Estimated by a model fitted to DFT

VNi$_{3}$(112)/NiAl(110) by ML-r2SCAN+rVV10 → work of separation W$_{sep}$ 4.17 J m⁻²
Im-3m Ta(110) on P-3m1 Pd3P2S8(0001) by ML-r2SCAN+rVV10 (remark: this method failed a lab check: work of separation) → work of separation W$_{sep}$ 1.83 J m⁻²
Nb(100)/Ca$_{4}$As$_{2}$O(001) by ML-r2SCAN+rVV10 (remark: this method failed a lab check: work of separation) → work of separation W$_{sep}$ 1.42 J m⁻²
P63/mmc Hf2S(0001) on P63mc ZnO(0001)A by ML-r2SCAN+rVV10 (remark: this method failed a lab check: work of separation) → work of separation W$_{sep}$ 3.95 J m⁻²